{"compound": "cubic CsH (100) with an ilmenite-type CaSnO3 (0001) overlayer, fit 4", "method": "ML-r²SCAN+rVV10 with HSE06 band edges", "band offset VBM(CaSnO3) − VBM(CsH) [eV]": -2.05}
{"compound": "Cu4MgCa2Ge3(103) surface", "space_group": "P-4m2, no. 115", "method": "an ML model of the study of adsorption in HSE06 (starting from r²SCAN's structures)", "adsorption energy E_ads of O at the HSE06 level [eV]": -0.97}